{"compound": "Th6Al3PdC2", "space_group": "Cmmm", "system": "(131) face", "method": "ML-DFT (r2SCAN)", "work function Φ [eV]": 3.12}
{"compound": "Y2ZrCo2", "space_group": "P4/mbm", "system": "(310) face", "method": "ML-DFT (r2SCAN)", "work function Φ [eV]": 3.30}